compound & symmetry & method & predicted bandgap [eV] \\
\hline
CrSr$_2$N$_3$ & P-1, No. 2 & an ML model of an optimally tuned hybrid with spin-orbit coupling & 2.12 \\
Sr$_6$Si$_2$ON & Fm-3m, No. 225 & ML-HSE06 & 0.00 \\